Estimated by a model fitted to DFT

According to surrogate r²SCAN+rVV10, Fm-3m Co(110) on R-3 ZnPdF6(0001) (remark: this method failed a lab check: work of separation) has a work of separation of 3.07 J/m². According to surrogate r²SCAN+rVV10, Pm-3m VIr3(111) on P6/mmm YB2(10-11) has a work of separation of 4.06 J/m². At the surrogate r²SCAN+rVV10 level, a trigonal ThCu2P2 (10-11)/rhombohedral LaCuO2 (01-12) stack shows a work of separation of 1.17 J/m². According to surrogate r²SCAN+rVV10, a tetragonal YSi2 (001)/antiperovskite Ti3AlC (100) stack has a work of separation of 2.62 J/m². At the surrogate r²SCAN+rVV10 level, an orthorhombic BaZnOS (110)/monoclinic TaON (11-1) stack shows a work of separation of 1.46 J/m². According to surrogate r²SCAN+rVV10, a hcp Er (0001)/palmierite-type Sr3V2O8 (01-12) stack (remark: this method failed a lab check: work of separation) has a work of separation of 1.62 J/m². At the surrogate r²SCAN+rVV10 level, a tetragonal Cu2ZnGeS4 (001)/rocksaline MgMoN2 (10-12) stack shows a work of separation of 0.73 J/m². At the surrogate r²SCAN+rVV10 level, an orthorhombic TaNi3 (010)/tetragonal Ta4N5 (100) stack shows a work of separation of 3.8 J/m².